Estimates for ideal, clean interfaces

Calculations on P6₃/mmc BN(0001) grown on Fm3̄m K₂O(111) with ML-estimated r²SCAN+rVV10 yield an interface separation energy of 0.23 J/m2.